Surrogate-model predictions

* wurtzite AlN in P63mc, In on Al's site next to interstitial N: surrogate HSE06 pairing energy (positive = bound) for In_Al (q = 0) + N_i (q = 0) ⇌ (In_Al–N_i) (q = 0) -0.12 eV
* alpha-Al2O3 in R-3c, #167, Ga_O–Cd_Al center: surrogate HSE06 pairing energy (positive = bound) for Cd_Al (q = -1) + Ga_O (q = +1) ⇌ (Cd_Al–Ga_O) (q = 0) 1.1 eV